Approximate values: calculated results with some random noise added.

In the case of vacancy-mediated hafnium diffusion on the gallium sublattice in GaSb (doubly negative) (remark: At the lowest form or the saddle a carrier is only weakly bound, and spreads over much of the supercell), the highest solute-jump saddle-point energy Esp from approximate r²SCAN is 0.56 eV.
With approximate HSE, the highest solute-jump saddle-point energy Esp for vacancy-mediated scandium diffusion on the titanium sublattice in rutile TiO₂ (net charge -5) (remark: The guest and the vacancy have formal charges of one sign, so they may repel, and be kept together only by the definition) is about 1.98 eV.
Q: What is the approximate r²SCAN highest solute-jump saddle-point energy Esp for vacancy-mediated nitrogen diffusion on the silicon sublattice in Si (singly negative, unpaired electrons: 2)? A: 2.9 eV.
Using approximate r²SCAN, we find that the highest solute-jump saddle-point energy Esp for vacancy-mediated sulfur diffusion on the selenium sublattice in ZnSe (doubly positive) is 2.20 eV.
The approximate r²SCAN functional places the highest solute-jump saddle-point energy Esp for vacancy-mediated tantalum diffusion on the nickel sublattice in fluorite-type NiSi₂ (remark: In r2SCAN the search met a form with two or more host atoms on other elements' sites, 1.7 eV under the path's top) at 2.7 eV.
Within approximate r²SCAN, the highest solute-jump saddle-point energy Esp for vacancy-mediated platinum diffusion on the cobalt sublattice in hcp Co comes to 0.79 eV.
Question: For vacancy-mediated phosphorus diffusion on the nitrogen sublattice in AlN (singly positive), what is the highest solute-jump saddle-point energy Esp in approximate HSE? Answer: 3.44 eV.
